Estimates, from a fitted model

ML-estimated forbidden gap [eV]:
TlMnSO is 1.43
GaSe0.6Te0.4 is 1.77
Ga2Na2SiS6 is 3.64
SiO1.6Se0.4 is 5.55
LaP0.92V0.08O4 is 4.55
RbTaCu1.6Tl0.4Se4 [Ama2] is 1.96
Ta7Sr2HO14 is 0.98
orthorhombic AlSr3Te4Cl [Pnma] is 2.67
EuLi0.3Tl0.7Sb is 0.32
Sb0.94Bi0.06I3 is 2.04
Al0.95In0.05N is 5.43
Ga1.87Cu0.13Se2.8 is 1.98
Sn2Li2Ba3S8 is 2.75
AlI3O9 is 4.26
GaSb0.98As0.02 is 0.66
VRbSeO6 is 2.45